compound, symmetry, method, result
MgLa4Si3O13, P6_3, ML-DFT (r2SCAN), band gap pressure coefficient 34 meV/GPa
MgYSi2, Immm, ML-DFT (r2SCAN), product of electrical resistivity ρ and carrier mean free path λ 24.9 ×10⁻¹⁶ Ω m²